| crystal | space group | case | functional | remark | result |
|---|---|---|---|---|---|
| BaCaMgP2 | Cmc21 | P vacancy | ML-r2SCAN with HSE06 band edges | further charges may be stable | transition level above valence band (0/-1) 1.81 eV |
| Cu2MgGeTe2S2 | C2 | - | ML-r²SCAN | - | mean electron mass 0.222 m_e |
| CdZnTe₂ (001)/Y₅Si₃ interface | - | - | ML-r2SCAN with HSE06 band edges | this method failed a lab check | electron barrier 0.30 eV |
| TlLi₂CuSe₂ | I4/mmm, No. 139 | - | ML-r2SCAN+rVV10 | - | hole mass 0.79 m_e |